Estimates only: a machine-learned model predicted what each named method would give, and no value below is a calculation or measurement. Some random noise has been added.

Q: What is the surrogate r2SCAN relaxed work of separation for Rh(111) on HfO$_2$(001) (tetragonal zirconia structure) with 9.2e14 H atoms per square centimetre where the two meet (remark: not checked against measurements)? A: 0.15 J/m2.
Surrogate r2SCAN+rVV10 predicts the film-substrate work of separation (including relaxation, with the impurity remaining on the surface where it is more stable) for the interface between Ni(111) and KTaO$_3$(110) (cubic perovskite type) containing 11.2 atoms of Cl per square nanometre (remark: this method failed a lab check: a work of adhesion's change between two substrates) to be 0.4 J/m2.
At the surrogate r2SCAN+rVV10 level, the work of separation (relaxed separated slabs minus the joined interface, per unit area, with the impurity on its preferred side) for Cd(0001)/HfO$_2$(110) (polar orthorhombic hafnia structure) with 10.3 atoms/nm² of C between film and substrate (remark: this method failed a lab check: a work of adhesion's change between two substrates) is 1.2 J/m2.
The table lists the surrogate r2SCAN+rVV10 relaxed work of adhesion for Cd(0001) bonded to ReB$_2$(10$\bar{1}$0) (rhenium diboride type) with 5.6e14 S atoms per square centimetre in between (remark: this method has passed no lab check, and failed one on pairs that react) as 1.10 J/m2.
Question: For a F-for-O substitution complexed with a Fe-for-Ti substitution (F_O–Fe_Ti) in anatase TiO2, what is the binding energy for neutral defects (energy cost of separating the pair) in surrogate HSE06? Answer: about 3.56 eV.
With exchange and correlation described by surrogate HSE06, the complex binding energy (neutral pair from neutral constituents, energy released on pairing) for P on Ge's site next to Pt on Si's site in zinc-blende SiGe (F-43m, an ordered alloy) is 2.2 eV.
Result for a single Ni interstitial trapped by a single AsV defect in germanium (Ge), surrogate HSE06 level, trap binding energy (last interstitial only, all species neutral, positive if trapped): 3.08 eV.
